Surrogate-model predictions

Q: What does ML-DFT-HSE06 give for Mo on La's site next to interstitial Ni in hexagonal La2O3 (space group P-3m1) (remark: shallow levels aren't counted)?
A: The (2-/3-) CTL above the VBM is 4.84 eV.

Task: estimate the ML-DFT-HSE06 result for a complex of interstitial gallium and a tellurium-on-nitrogen substitution in wurtzite GaN (space group P63mc, no. 186) (remark: shallow levels aren't counted).
Answer: (1+/0) CTL above the VBM 3.18 eV

Q: What does surrogate DFT-HSE06 give for a complex of a phosphorus-on-hafnium substitution and a phosphorus-on-hafnium substitution in monoclinic HfO2 (remark: shallow levels aren't counted)?
A: The (2-/4-) CTL above the VBM is 5.17 eV.

Task: estimate the ML-predicted DFT-HSE06 result for a complex of a sulfur-on-carbon substitution and a nitrogen-on-silicon substitution in beta-SiC (remark: shallow levels aren't counted).
Answer: (2+/1+) CTL above the VBM 1.3 eV

Q: What does estimated DFT-HSE06 give for a complex of an iron-on-zinc substitution and a copper-on-zinc substitution in wurtzite ZnO (remark: shallow levels aren't counted)?
A: The (1+/0) CTL above the VBM is 1.79 eV.

Task: estimate the ML-estimated DFT-HSE06 result for a complex of copper at an interstitial site and a strontium-on-scandium substitution in bixbyite Sc2O3 (remark: shallow levels aren't counted).
Answer: (0/2-) CTL above the VBM 5.21 eV

Task: estimate the estimated DFT-HSE06 result for Cl on O's site next to Na on In's site in bixbyite In2O3 (space group Ia-3) (remark: shallow levels aren't counted).
Answer: acceptor ionization energy (0/1-) 0.71 eV

Q: What does ML-estimated DFT-HSE06 give for Re on Hf's site next to interstitial N in HfZrO4 (space group Pc) (an ordered alloy) (remark: shallow levels aren't counted)?
A: The (2+/1+) CTL above the VBM is 2.54 eV.

Task: estimate the estimated DFT-HSE06 result for a complex of a sodium-on-cerium substitution and a nitrogen-on-oxygen substitution in ceria (CeO2) (remark: shallow levels aren't counted).
Answer: (1+/0) CTL above the VBM 2.04 eV

Q: What does ML-predicted DFT-HSE06 give for a complex of a tantalum-on-silicon substitution and a tantalum-on-silicon substitution in β-Si3N4 (remark: shallow levels aren't counted)?
A: The (1+/0) CTL above the VBM is 3.3 eV.

Q: What does ML-estimated DFT-HSE06 give for a complex of a titanium-on-aluminum substitution and an antimony-on-aluminum substitution in wurtzite AlN (space group P63mc, no. 186) (remark: shallow levels aren't counted)?
A: The acceptor ionization energy (0/1-) is 4.83 eV.

Q: What does estimated DFT-HSE06 give for a complex of oxygen at an interstitial site and a substitutional germanium atom in C (space group Fd-3m, no. 227) (remark: shallow levels aren't counted)?
A: The (0/2-) CTL above the VBM is 3.91 eV.

Task: estimate the ML-estimated DFT-HSE06 result for a complex of manganese at an interstitial site and a substitutional indium atom in diamond cubic Si (space group Fd-3m, no. 227) (remark: shallow levels aren't counted).
Answer: (1+/0) CTL above the VBM 0.84 eV

Task: estimate the estimated DFT-HSE06 result for a complex of a rhenium-on-gallium substitution and a sodium-on-gallium substitution in zinc-blende GaAs (remark: shallow levels aren't counted).
Answer: (1-/2-) CTL above the VBM 1.19 eV

Q: What does ML-DFT-HSE06 give for C on O's site next to Ge on Hf's site in HfSiO4 (space group I41/amd) (remark: shallow levels aren't counted)?
A: The (6+/4+) CTL above the VBM is 1.15 eV.

Task: estimate the surrogate DFT-HSE06 result for Mg on Mo's site next to interstitial Cr in 2H-MoS2 (space group P63/mmc) (remark: shallow levels aren't counted).
Answer: acceptor ionization energy (0/1-) 0.51 eV

Q: What does ML-DFT-HSE06 give for a complex of vanadium at an interstitial site and an antimony-on-silicon substitution in zinc-blende SiGe (ordered alloy phase) (remark: shallow levels aren't counted)?
A: The (2+/1+) CTL above the VBM is 0.57 eV.

Task: estimate the ML-estimated DFT-HSE06 result for a complex of hydrogen at an interstitial site and a sodium-on-silicon substitution in alpha-quartz SiO2 (remark: shallow levels aren't counted).
Answer: acceptor ionization energy (0/1-) 2.4 eV

Task: estimate the ML-estimated DFT-HSE06 result for a complex of hydrogen at an interstitial site and a zirconium-on-zinc substitution in zinc-blende ZnTe (remark: shallow levels aren't counted).
Answer: (3+/1+) CTL above the VBM 0.29 eV

Task: estimate the ML-DFT-HSE06 result for a complex of a tantalum-on-boron substitution and a bromine-on-nitrogen substitution in hexagonal BN (remark: shallow levels aren't counted).
Answer: (1+/0) CTL above the VBM 3.43 eV

Task: estimate the ML-predicted DFT-HSE06 result for Ag on Al's site next to Y on Al's site in alpha-Al2O3 (space group R-3c) (remark: shallow levels aren't counted).
Answer: (1+/0) CTL above the VBM 0.55 eV

Task: estimate the estimated DFT-HSE06 result for a complex of nitrogen at an interstitial site and a gallium-on-titanium substitution in rutile TiO2 (space group P42/mnm, no. 136) (remark: shallow levels aren't counted).
Answer: (3+/2+) CTL above the VBM 0.54 eV

Task: estimate the ML-estimated DFT-HSE06 result for a complex of sodium at an interstitial site and a hafnium-on-lanthanum substitution in rhombohedral LaAlO3 (space group R-3c, no. 167) (remark: shallow levels aren't counted).
Answer: (2+/1+) CTL above the VBM 4.7 eV

Task: estimate the ML-estimated DFT-HSE06 result for a complex of interstitial gallium and an oxygen-on-gallium antisite in beta-Ga2O3 (remark: shallow levels aren't counted).
Answer: acceptor ionization energy (0/1-) 3.99 eV

Q: What does estimated DFT-HSE06 give for a complex of a substitutional zinc atom and a substitutional cobalt atom in diamond-cubic Ge (space group Fd-3m, no. 227) (remark: shallow levels aren't counted)?
A: The (1-/2-) CTL above the VBM is 0.3 eV.

Q: What does ML-estimated DFT-HSE06 give for a complex of a titanium-on-germanium substitution and a nitrogen-on-oxygen substitution in α-quartz GeO2 (space group P3121, no. 152) (remark: shallow levels aren't counted)?
A: The (2+/1+) CTL above the VBM is 1.44 eV.

Task: estimate the ML-predicted DFT-HSE06 result for a complex of nitrogen at an interstitial site and a scandium-on-tin substitution in rutile SnO2 (remark: shallow levels aren't counted).
Answer: (1+/0) CTL above the VBM 1.83 eV

Q: What does ML-DFT-HSE06 give for a complex of a missing gallium atom and a carbon-on-phosphorus substitution in zinc-blende GaP (space group F-43m, no. 216) (remark: shallow levels aren't counted)?
A: The acceptor ionization energy (0/1-) is 0.84 eV.

Task: estimate the surrogate DFT-HSE06 result for a complex of iron at an interstitial site and cobalt at an interstitial site in zinc-blende CdTe (space group F-43m, no. 216) (remark: shallow levels aren't counted).
Answer: (2+/1+) CTL above the VBM 0.59 eV

Q: What does estimated DFT-HSE06 give for a complex of a zirconium-on-magnesium substitution and a beryllium-on-magnesium substitution in rock-salt MgO (remark: shallow levels aren't counted)?
A: The (1+/0) CTL above the VBM is 5.26 eV.

Q: What does ML-predicted DFT-HSE06 give for a complex of an indium-on-zirconium substitution and a silver-on-zirconium substitution in monoclinic ZrO2 (remark: shallow levels aren't counted)?
A: The acceptor ionization energy (0/1-) is 0.9 eV.

Q: What does ML-predicted DFT-HSE06 give for I on S's site next to a vacancy of S in 2H-WS2 (space group P63/mmc) (remark: shallow levels aren't counted)?
A: The (1+/0) CTL above the VBM is 0.6 eV.